Approximate values: calculated results with some random noise added.

According to approximate hybrid DFT (HSE06), the (+2/+1) thermodynamic transition level above the valence band edge for C on N's site next to a vacancy of B in h-BN (P63/mmc) (remark: C_N–v_B(+2) can rearrange into a lower defect; C_N–v_B(+1) can rearrange into a lower defect; C_N–v_B can rearrange into a lower defect) equals 1.4 eV.
For a system consisting of the (Nᵢ–Nᵢ) defect complex in monoclinic HfO₂ (P2₁/c), the approximate DFT (r2SCAN) (+4/+2) thermodynamic transition level above the valence band edge is about 0.04 eV.
Estimated (+2/+1) thermodynamic transition level above the valence band edge for the (N(O)–Al(In)) defect complex in bixbyite In₂O₃ (Ia-3) (approximate hybrid DFT (HSE06)): about 2.50 eV.
The approximate PBE0 functional places the (+1/0) thermodynamic transition level above the valence band edge for the (Mg(Al)–Ge(Al)) defect complex in corundum (Al₂O₃) at 0.55 eV.
Within approximate hybrid DFT (HSE06), the (+1/0) thermodynamic transition level above the valence band edge for F on O's site next to a vacancy of O in MgO (Fm-3m) (remark: at or just beyond a band edge in HSE06) comes to about 6.66 eV.
Approximate hybrid DFT (HSE06) predicts the (+2/+1) thermodynamic transition level above the valence band edge for Zn on Al's site next to a vacancy of Al in alpha-Al2O3 (R-3c) (remark: Zn_Al–v_Al(+2) can rearrange into a lower defect; Zn_Al–v_Al(+1) can rearrange into a lower defect; Zn_Al–v_Al can rearrange into a lower defect) to be about 0.4 eV.
Note that the approximate PBE0 (+1/0) thermodynamic transition level above the valence band edge for Cu on Zn's site next to interstitial H in wurtzite ZnO (P63mc) is about 2.37 eV.
In this work, the (+2/0) thermodynamic transition level above the valence band edge for Al on Y's site next to N on O's site in cubic Y2O3 (Ia-3) at the approximate PBE0 level is 2.93 eV.
The approximate DFT (r2SCAN) functional places the (+1/0) thermodynamic transition level above the valence band edge for the (V(O)–Al(Y)) defect complex in bixbyite Y₂O₃ at about 3.13 eV.
The approximate PBE0 value of the acceptor ionization energy (0/−1) for the (N(O)–In(Ga)) defect complex in β-Ga₂O₃ is about 3.0 eV.
Result for Ca on Y's site next to Zr on Y's site in cubic Y2O3 (Ia-3), approximate PBE0 level, acceptor ionization energy (0/−1): 5.81 eV.
The table lists the approximate DFT (r2SCAN) (+4/+1) thermodynamic transition level above the valence band edge for B on C's site next to B on C's site in 4H-SiC (P63mc) (remark: B_C–B_C(+4) may not be converged; at or just beyond a band edge in HSE06) as -1.3 eV.
Estimated (+2/+1) thermodynamic transition level above the valence band edge for the (Si(Hf)–Al(Si)) defect complex in hafnon (HfSiO₄) (remark: Al_Si–Si_Hf(+1) can rearrange into a lower defect; Al_Si–Si_Hf can rearrange into a lower defect; the host may rearrange around Al_Si–Si_Hf(+1); the host may rearrange around Al_Si–Si_Hf(+2)) (approximate DFT (r2SCAN)): -0.7 eV.
